Machine-learning estimates, not calculations

With ML-estimated r²SCAN+rVV10, we obtain for TiSb2(112) grown on InSbS3(001) (remark: this method failed a lab check: work of separation) a work of separation of 0.81 J/m^2. With ML-estimated r²SCAN+rVV10, we obtain for Cd(0001)/rock salt-structured KBr(110) (remark: this method failed a lab check: a work of adhesion's change between two substrates) a work of separation of 0.32 J/m^2. Calculations on Cr3Si(110) grown on GdTaO4(010) with ML-estimated r²SCAN+rVV10 (remark: this method failed a lab check: work of separation) yield a work of separation of 2.16 J/m^2. With ML-estimated r²SCAN+rVV10, we obtain for In(101) grown on TbHg(111) a work of separation of 2.01 J/m^2.